Approximate values from a learned model for known or invented materials

With ML-r²SCANh, we obtain for BaCrV2O8 in P-3m1 a static k value of 15.2.

Calculations on Li4NbGaAs3N9 in P2_1 (at 300 K) with ML-DFT (r2SCAN) yield a lattice thermal conductivity without isotope scattering of 21.4 W/m-K.

Calculations on antisite Hg on the Cd sublattice in ordered Hg0.5Cd0.5P2 in Pc (in the growth that favours it most) with ML-r²SCAN with HSE06 band edges (remark: further charges may be stable) yield a formation energy with the Fermi level at midgap of 0.01 eV.

Calculations on LiAlBPN4 in I-4 with ML-r²SCAN, averaged at 300 K, over all directions yield an average effective mass of holes of 1.34 m_e.

With ML-DFT (r2SCAN), we obtain for amorphous SiO2/HfO2 with an oxide layer of 75% La and 25% Be (remark: a learned potential made the glass; this method failed a lab check; the HfO2 is largely crystalline) a change in threshold voltage of -0.515 V.

With ML-r²SCAN+rVV10, we obtain for a film of FeRh(110) [Pm-3m] on Si2CN4(100) [Aea2] (remark: this method failed a lab check) a work of separation of 1.81 J/m².

Calculations on a neutral Sr vacancy in SrPbO3 in Pnma (Sr-rich) with ML-DFT (r2SCAN) yield a ΔE_f of 9.99 eV.

With ML-r²SCAN+rVV10, we obtain for (ZnO)0.656(GeO2)0.318(Al2O3)0.026 glass (remark: a learned potential made the glass) a formation energy of -1.73 eV atom⁻¹.

With ML-r²SCAN+rVV10, we obtain for Na4AgRh in P4/mcc a K_0 of 26.0 GPa.

Calculations on RbSnBrF2 in I4/mcm with ML-r²SCAN+rVV10 yield a conduction-band effective mass of 0.55 m_e.

Calculations on the (110) facet of IrAlB in F-43m with ML-DFT (r2SCAN) yield a work function φ of 4.68 eV.

Calculations on Ba3Sr9Ga8Sn12 in Cmcm with ML-DFT (r2SCAN) yield a K_0 of 38.8 GPa.

Calculations on the (13-2) facet of Pd13Sc2 in C2/m with ML-DFT (r2SCAN) yield a work function φ of 4.76 eV.

With ML-DD-RSH-CAM, we obtain for antisite In on the Mg sublattice in MgIn2O4 in Fd-3m (remark: further charges may be stable) a (1+/0) charge transition level above the VBM of 4.97 eV.

With ML-r²SCAN+rVV10, we obtain for MoSeO in P-3m1 (remark: without LO-TO splitting) a highest-frequency Γ mode without LO–TO splitting of 607 cm⁻¹.

Calculations on amorphous Si66Ir26Bi8 oxynitride with 44% N with ML-r²SCAN+rVV10 (remark: a learned potential made the glass) yield a Young's modulus of 128 GPa.